Estimated by a model fitted to DFT

ML-estimated DFT-HSE06 run on GeO2 (P3_121), interstitial Bi diffusion, α-quartz, charge state +5 finished: migration barrier = 1.35 eV